Predictions of a model fitted to DFT for possibly hypothetical materials (not simulated directly):

Formula, Space group, Method, Remark, Result
La5RuCu4, P4/mmm, ML-DFT (r2SCAN), -, reflectivity at 650 nm 52.3 %
GaBiS, Cm, ML-r2SCAN+rVV10 and r2SCAN, -, electron effective mass including polaronic renormalisation 0.257 m₀
Li2In4Se2S5, P1, ML-r2SCAN + SOC, -, valence-band spin-splitting strength αv 0.1099 eV Å
Mn14Ag21Bi3Se34, P1, ML-r2SCAN+rVV10, -, stiffness coefficient c12 41 GPa
Ca3Au2Al, P4/mmm, ML-DFT (r2SCAN), -, D_calc 6.06 g cm⁻³
SnMnBr4, R-3m, ML-r2SCAN+U+rVV10 shifted to the HSE06 gap, -, static index of refraction (electronic only) 2.16
Ti2Ni2Cu2PdGa, P-4m2, ML-DFT (r2SCAN), -, reflectance at the dip 45.3 %
Ba3SeO4Br2, Amm2, ML-hybrid DFT (HSE06), -, predicted lowest direct bandgap 5.18 eV
Na2MgP4O12, Cc, ML-DFT (r2SCAN), -, Pugh ratio (K/G) 1.46
rutile IrO2 (100)/trigonal MgAl2C2 (0001), -, ML-r2SCAN+rVV10 with HSE06 band edges, this method failed a lab check, p-type SBH 0.44 eV
La2Al6Zn6Ir11, Pm, ML-DFT (r2SCAN), -, square root of the mean-square Fermi velocity 4.47 ×10⁵ m/s
Ca3YMg2Pt6Rh4, Pmmm, ML-DFT (r2SCAN), -, minimum unscreened plasma energy over polarizations 3.42 eV
La4GeBiSe2, P2/m, ML-r2SCAN+rVV10, -, TD 246 K
Ba2ScIr, Cm, ML-r2SCAN+rVV10, -, imaginary part of the interband dielectric function at 1.25 eV 17.8
cubic LiZn (110)/cubic CoSi2 (110) junction, -, ML-r2SCAN+rVV10, -, shortest interatomic distance across the interface 2.41 Å
Co3PtRu2O9, P63/mmc, ML-r2SCAN+U, -, Debye temperature from the mean phonon frequency 695 K
Mg2PtAuN, P4/mmm, ML-DFT (r2SCAN), -, bulk modulus under hydrostatic loading 123 GPa
"InxGa1−xAs (x = 0.25)/InxGa1−xP (x = 0.4375) interface, coherently strained to (110)-oriented GaAs", -, ML-HSE06 + SOC, -, predicted band gap of In0.25Ga0.75As 0.98 eV
AuMg4Sn3, P4/mmm, ML-DFT (r2SCAN), -, imaginary part of the interband dielectric function at 1.5 eV 14.8
tetragonal PdS (101) grown on cuprite Cu2O (110), -, ML-r2SCAN+rVV10 with HSE06 band edges, -, barrier height for electrons going from Cu2O to PdS -1.20 eV
Al2SbSe, R3m, ML-rev-vdW-DF2, -, V/N 27.4 Å3/atom
MgZr5Ru6, Immm, ML-DFT (r2SCAN), "probably metallic, and in good metals electrons carry most of the heat", amorphous limit of the lattice thermal conductivity 1.00 W/(m K)
BiPbBS4, P21, ML-r2SCAN+rVV10, -, vibrational free energy at 298 K -13 meV per atom
PdAu2, I4/mmm, ML-DFT (r2SCAN), -, vibrational free energy at 100 K 9.9 meV per atom